Estimated by a model fitted to DFT

We ran estimated r2SCAN+rVV10 on Fm-3m SrO(100) on Fm-3m GeTe(100) and found that its interfacial work of separation is 0.6 J/m².
We ran estimated r2SCAN+rVV10 on C15 YNi₂ (100) deposited on cubic CaTe (100) (remark: this method failed a lab check: work of separation) and found that its interfacial work of separation is 1.12 J/m².
We ran estimated r2SCAN+rVV10 on cubic BaSe (100) deposited on trigonal Tm₂O₂S (0001) and found that its interfacial work of separation is 0.48 J/m².
When P63/mmc Sr(0001) on Fddd TiSi2(010) is calculated with estimated r2SCAN+rVV10, the interfacial work of separation is 1.84 J/m².